Estimates from a network trained on simulations for possibly hypothetical materials (not calculations):

According to ML-r2SCAN, VPd2 on diamond(001) has an interface energy of 3.89 J/m².
At the ML-r2SCAN level, the AlGaN₂(101̄0)–LaRu₂ interface shows an interface energy of 0.49 J/m².
According to ML-r2SCAN, the β-Ga₂O₃(2̄01)–TaV₂ interface has an interface energy of -1.90 J/m².
At the ML-r2SCAN level, TiN on InGaAs2(001) shows an interface energy of 1.65 J/m².